# Surrogate-model predictions for known or invented materials (not first-principles results)

Fe2VNi9 [P4/mmm] by ML-r²SCAN -> plasma frequency ω_p 2.82 eV
Mg4AgGa2 [Cmmm] by ML-r²SCAN -> plasma frequency ω_p 6.21 eV